- AlP(110) contacted by ZrNi: ML-DFT-r2SCAN interfacial energy 0.09 J/m2